At the ML-DFT-r2SCAN level, Pd in Ru at 600 K shows a GB segregation free energy of -0.38 eV.
At the ML-DFT-r2SCAN level, N in Au at 500 K shows a GB segregation free energy of -0.35 eV.
At the ML-DFT-r2SCAN level, La in Ti at 650 K shows a GB segregation free energy of -0.43 eV.
At the ML-DFT-r2SCAN level, palladium in cobalt at 500 K shows a GB segregation free energy of -0.31 eV.